Estimates for ideal, clean interfaces

{"formula": "ScAlN2(010) [wurtzite (10-10)] on a BaTe2(112) substrate", "xc": "ML-predicted r²SCAN+rVV10", "interfacial work of separation [J/m^2]": 1.09}
{"formula": "Ru(10-10) on a NbB(001) substrate", "xc": "ML-predicted r²SCAN+rVV10", "interfacial work of separation [J/m^2]": 6.23}
{"formula": "Fm-3m NiSi2(111) on I41/amd YPO4(110)", "xc": "ML-predicted r²SCAN+rVV10", "remark": "this method failed a lab check: work of separation", "interfacial work of separation [J/m^2]": 0.54}
{"formula": "YZn(100) on a SrBi2O4(100) substrate", "xc": "ML-predicted r²SCAN+rVV10", "remark": "this method failed a lab check: work of separation", "interfacial work of separation [J/m^2]": 2.46}
{"formula": "P4/mmm TiAlN2(001) [rock salt (100)] on R3m CsGeI3(11-20)", "xc": "ML-predicted r²SCAN+rVV10", "remark": "this method failed a lab check: work of separation", "interfacial work of separation [J/m^2]": 0.6}
{"formula": "NiAs(10-11) on a HfSe3(101) substrate", "xc": "ML-predicted r²SCAN+rVV10", "remark": "this method failed a lab check: work of separation", "interfacial work of separation [J/m^2]": 1.22}
{"formula": "Cu3Al(100) on a MnO2(101) substrate", "xc": "ML-predicted r²SCAN+rVV10", "remark": "this method failed a lab check: work of separation", "interfacial work of separation [J/m^2]": 2.49}
{"formula": "In(101)/Ti-terminated Ti5Si3(10−11) stack", "xc": "ML-predicted r²SCAN+rVV10", "remark": "this method has passed no lab check, and failed one on pairs that react", "interfacial work of separation [J/m^2]": 2.44}
{"formula": "TaMoN(001) on a CsN3(112) substrate", "xc": "ML-predicted r²SCAN+rVV10", "remark": "this method failed a lab check: work of separation", "interfacial work of separation [J/m^2]": 1.05}
{"formula": "YB6(111) on a Nb2GaC(0001) substrate", "xc": "ML-predicted r²SCAN+rVV10", "interfacial work of separation [J/m^2]": 3.63}
{"formula": "AlO2H(100) on a GeSe(100) substrate", "xc": "ML-predicted r²SCAN+rVV10", "interfacial work of separation [J/m^2]": 0.3}
{"formula": "I-4 Ni3P(110) on R-3m PdCoO2(01-12)", "xc": "ML-predicted r²SCAN+rVV10", "interfacial work of separation [J/m^2]": 2}
{"formula": "Au(110) on a Li2S(111) substrate", "xc": "ML-predicted r²SCAN+rVV10", "remark": "this method failed a lab check: work of separation", "interfacial work of separation [J/m^2]": 0.79}
{"formula": "Nb3Se4(10-10) on a CdCN2(01-12) substrate", "xc": "ML-predicted r²SCAN+rVV10", "remark": "this method failed a lab check: work of separation", "interfacial work of separation [J/m^2]": 1.12}
{"formula": "R-3m RbErS2(0001) on R-3m Th3N4(01-15)", "xc": "ML-predicted r²SCAN+rVV10", "interfacial work of separation [J/m^2]": 0.32}
{"formula": "CoSi2(110) on a FeS2(100) substrate", "xc": "ML-predicted r²SCAN+rVV10", "remark": "this method failed a lab check: work of separation", "interfacial work of separation [J/m^2]": 1.63}
{"formula": "Fd-3m ZnAl2O4(100) on F-43m CdS(100)", "xc": "ML-predicted r²SCAN+rVV10", "interfacial work of separation [J/m^2]": 2.12}
{"formula": "P-3m1 PdTe2(0001) on F-43m CuBr(111)A", "xc": "ML-predicted r²SCAN+rVV10", "remark": "this method failed a lab check: work of separation", "interfacial work of separation [J/m^2]": 0.61}
{"formula": "KI(100) on a polar orthorhombic ZrO2(100) substrate", "xc": "ML-predicted r²SCAN+rVV10", "interfacial work of separation [J/m^2]": 0.46}
{"formula": "ScNi2(100) on a Co2FeAl(111) substrate", "xc": "ML-predicted r²SCAN+rVV10", "interfacial work of separation [J/m^2]": 4.23}
{"formula": "Tc(0001) on a Ru2Si(100) substrate", "xc": "ML-predicted r²SCAN+rVV10", "interfacial work of separation [J/m^2]": 4.86}
{"formula": "P63/mmc Sm(0001) on I-42d ZnSnSb2(101)", "xc": "ML-predicted r²SCAN+rVV10", "remark": "this method failed a lab check: work of separation", "interfacial work of separation [J/m^2]": 1.95}
{"formula": "Mo(110)/SnO2(101) stack", "xc": "ML-predicted r²SCAN+rVV10", "remark": "this method failed a lab check: a work of adhesion's change between two substrates", "interfacial work of separation [J/m^2]": 3.83}
{"formula": "Y3Ge4(001) on a PtIn2(111) substrate", "xc": "ML-predicted r²SCAN+rVV10", "interfacial work of separation [J/m^2]": 1.69}
{"formula": "Tb(10-11) on a TaRu(101) substrate", "xc": "ML-predicted r²SCAN+rVV10", "interfacial work of separation [J/m^2]": 3.25}
{"formula": "Sb(0001) on a HoTl(110) substrate", "xc": "ML-predicted r²SCAN+rVV10", "interfacial work of separation [J/m^2]": 1.13}
{"formula": "R-3m HgIn(10-14) on P63/mmc Be(10-10)", "xc": "ML-predicted r²SCAN+rVV10", "interfacial work of separation [J/m^2]": 1.66}
{"formula": "Pm-3m YbHg(111) on R3m InSe(0001)", "xc": "ML-predicted r²SCAN+rVV10", "remark": "this method failed a lab check: work of separation", "interfacial work of separation [J/m^2]": 0.99}
{"formula": "Pt(110) on a MgCN2(01-12) substrate", "xc": "ML-predicted r²SCAN+rVV10", "remark": "this method failed a lab check: work of separation", "interfacial work of separation [J/m^2]": 0.92}
{"formula": "MoGe2(101) on a TiO2(110) [P4_2/mnm] substrate", "xc": "ML-predicted r²SCAN+rVV10", "remark": "this method failed a lab check: work of separation", "interfacial work of separation [J/m^2]": 1.02}
{"formula": "Fm-3m K2O(110) on Fd-3m Ge(110)", "xc": "ML-predicted r²SCAN+rVV10", "interfacial work of separation [J/m^2]": 1.29}
{"formula": "TiAl3(101) on an Ag2O(110) substrate", "xc": "ML-predicted r²SCAN+rVV10", "remark": "this method failed a lab check: work of separation", "interfacial work of separation [J/m^2]": 4.62}